crystal  space group  system  method  energy cost of swapping two nearby atoms [eV]
Cr₄Ge₃  Cm  Ge_Cr + Cr_Ge antisite pair, charge: 0  ML-r2SCAN  1.67